{"formula": "BiNbO4", "sg": "Pnna", "case": "Pb on Bi's site", "xc": "an ML model of the study of a defect (r²SCAN, against HSE06's band edges)", "remark": "further charges may be stable", "defect's formation energy in mid-gap, under the growth that favours it [eV]": 0.26}
{"formula": "Ca4MgO5", "sg": "C2/m", "case": "at 300 K", "xc": "ML-r²SCAN+U", "isotopically pure lattice thermal conductivity [W/(m K)]": 7.9}
{"formula": "BaRa6SrS8", "sg": "P212121", "case": "(001) surface", "xc": "ML-r²SCAN+rVV10", "surface energy [J/m2]": 0.52}
{"formula": "CdS (0001) covered by Sn", "xc": "ML-DFT (r2SCAN)", "interface energy [J/m²]": 0.27}
{"formula": "platinum gallium chromium oxide (Pt2GaCrO8)", "sg": "Cmmm", "case": "O vacancy hopping, path: the easiest", "xc": "ML-r²SCAN on a learned potential's paths", "migration barrier [eV]": 1.58}
{"formula": "La2IrPtZn4", "sg": "Amm2", "case": "La and Pt on each other's sites, charge: 0", "xc": "ML-DFT (r2SCAN)", "energy to exchange two nearby atoms [eV]": 2.43}
{"formula": "praseodymium hafnium oxide (Pr2HfO5)", "sg": "Pnma", "case": "(010) surface, from the bulk band edges", "xc": "ML-hybrid DFT (HSE06)", "remark": "4f levels left out", "ionization energy [eV]": 6.11}
{"formula": "AlTl2InP4S14", "sg": "R-3m", "xc": "ML-DFT (r2SCAN)", "remark": "without LO-TO splitting", "top optical phonon [cm-1]": 605}
{"formula": "crystalline WZr electrode on amorphous Al2O3", "xc": "ML-DFT (r2SCAN)", "remark": "a learned potential made the glass", "unrelaxed work of separation [J/m²]": 3.75}
{"formula": "Ru-Ni-Ga compound Ru2Ni5Ga", "sg": "I4/mmm", "xc": "ML-DFT (r2SCAN)", "shear modulus [GPa]": 97}
{"formula": "Os(0001) on LiYF4(101) (scheelite structure)", "xc": "ML-r²SCAN+rVV10 with HSE06 band edges", "electron barrier [eV]": 4.54}
{"formula": "CsSr3Ni", "sg": "I4mm", "case": "(105) surface", "xc": "ML-r²SCAN+rVV10", "surface energy [J/m2]": 0.30}
{"formula": "potassium lithium telluride (KLi2Te2)", "sg": "I4/mmm", "xc": "ML-DFT-PBEsol", "predicted band gap [eV]": 0.00}
{"formula": "AsTi2VO8", "sg": "P2/c", "xc": "ML-hybrid DFT (HSE06)", "predicted band gap [eV]": 2.67}
{"formula": "GaAs0.375P0.5Sb0.125/GaP0.875As0.125 heterojunction (substrate: Al0.0625Ga0.9375P(110))", "xc": "ML-HSE06 + SOC", "remark": "this method failed a lab check", "hole barrier from the first layer into the second [eV]": 0.64}
{"formula": "NaNiI3", "sg": "P63/mmc", "case": "(10-10) surface, from the bulk band edges", "xc": "ML-r²SCAN+U+rVV10", "ionization energy [eV]": 5.91}
{"formula": "monolayer phosphorene contacted by Ti (0001)", "xc": "ML-r²SCAN+rVV10", "unrelaxed work of separation [J/m²]": 5.78}
{"formula": "Y-Ti-Cu-Ru compound Y3Ti3Cu5Ru", "sg": "Pm", "xc": "ML-DFT (r2SCAN)", "plasma frequency [eV]": 2.20}
{"formula": "cubic Rb2S (110)/hexagonal CdSe (11-20) heterointerface", "xc": "ML-r²SCAN+rVV10 with HSE06 band edges", "valence offset (film less substrate) [eV]": -0.10}
{"formula": "Hf3Mo on amorphous Al2O3", "xc": "ML-DFT (r2SCAN)", "remark": "a learned potential made the glass; this method failed a lab check", "effective work function [eV]": 3.65}
{"formula": "In-Ni-Ir compound InNi4Ir", "sg": "C2/m", "xc": "ML-DFT (r2SCAN)", "energy of formation [eV/atom]": 0.00}
{"formula": "Y-Ru-Ni compound Y8RuNi2", "sg": "C2/m", "xc": "ML-DFT (r2SCAN)", "plasma frequency [eV]": 1.97}
{"formula": "Ta4MnTe8Pb3", "sg": "Cmce", "xc": "ML-r²SCAN+rVV10", "shear modulus [GPa]": 27.1}
{"formula": "MgSc4ZnSe6S2", "sg": "Pna21", "xc": "ML-r²SCAN and r²SCAN+rVV10", "static permittivity": 16.3}
{"formula": "TlBiTeS", "sg": "P4/nmm", "case": "neutral Te vacancy, in the tellurium-rich limit", "xc": "ML-r²SCAN+rVV10", "defect formation energy [eV]": 1.63}
{"formula": "RaSiO3", "sg": "R-3m", "xc": "ML-DFT (r2SCAN)", "remark": "without LO-TO splitting", "top optical phonon [cm-1]": 777}
{"formula": "Ga0.125In0.875As/Al0.1875Ga0.8125As0.625P0.375 heterojunction (substrate: InP(110))", "xc": "ML-HSE06 + SOC", "remark": "this method failed a lab check", "electron barrier from the first layer into the second [eV]": 0.40}
{"formula": "ordered ZnSe0.8S0.2", "sg": "P-3", "xc": "ML-r²SCAN and r²SCAN+rVV10", "static permittivity": 9.8}
{"formula": "Zr-Re-Al compound ZrReAl6", "sg": "P4/mmm", "case": "(113) surface", "xc": "ML-DFT (r2SCAN)", "work function [eV]": 4.21}
{"formula": "a-Si0.39Mg0.37Sr0.24OxNy (N/(N+O) = 0.34)", "xc": "ML-DFT (r2SCAN)", "remark": "a learned potential made the glass", "predicted gap with tail states [eV]": 2.78}
{"formula": "amorphous Co80Zr20 oxide", "xc": "ML-DFT (r2SCAN)", "remark": "a learned potential made the glass", "static dielectric constant": 16.2}
{"formula": "amorphous Y44Zr39P17 oxynitride with 27% N", "xc": "ML-r²SCAN with HSE06's shift", "remark": "a learned potential made the glass; this method failed a lab check", "predicted Tauc gap [eV]": 3.80}